{"compound": "amorphous Sb oxynitride with 40% N", "method": "ML-DFT-HSE06", "remark": "a learned potential made the glass", "estimated bandgap with tail states [eV]": 2.46}